orthorhombic Sn0.91In0.09Se (Pnma, #62) has a room-temperature ML-estimated high-frequency dielectric constant of 17.
The ML-estimated high-frequency relative permittivity of As2BeSi is 7.6 (room temperature).
AlK6Sb3 displays an ML-estimated electronic dielectric constant of 6.1.